Estimates, from a fitted model

# ML-estimated c lattice parameter [ångströms]; ML-estimated formation enthalpy [eV/atom]; ML-estimated bulk modulus B [GPa]
I4/mmm La$_{1.19}$Ba$_{0.81}$NiO$_{4.08}$ = 14.56 -2.75 119
I4/mcm CsO$_{3}$ = 7.56 -0.68 16.1
P-62m LaAgMg = 3.910 -0.27 47.2
P4/nmm HoIO = 9.75 -3.01 40.6
I4/mmm Ti$_{2}$Cu$_{0.25}$Ag$_{0.75}$ = 14.80 -0.04 119
I-42m K0.8Na0.2Ag2PS4 = 8.78 -0.59 43.8
P6$_{3}$/mmc CsZnP = 10.63 -0.54 34.8
I4$_{1}$/a Ca$_{0.03}$Nd$_{0.97}$VO$_{4}$ = 10.77 -3.18 125
P$\bar{4}$2$_{1}$m Tm$_{2}$Zn$_{2}$GeO$_{7}$ = 5.62 -2.79 151
R3m K$_{3}$Gd$_{6}$ClO$_{10}$ = 13.81 -3.28 89
P6/mmm RbCo$_{4}$O$_{6}$Cl = 9.66 -1.17 67
R$\bar{3}$m Cu$_{8}$Sn$_{2}$Sb = 11.19 -0.04 104
P4$_{2}$/mnm CrPF$_{4}$ = 9.01 -2.55 29.1
I4/mmm LaCaFeO$_{4}$ = 14.04 -2.95 138
P$\bar{4}$2$_{1}$m Ba$_{2}$ZnGe$_{2}$Se$_{6}$O = 7.30 -1.34 40.8
I4$_{1}$/amd Lu$_{0.35}$Dy$_{0.65}$VO$_{4}$ = 6.28 -3.16 135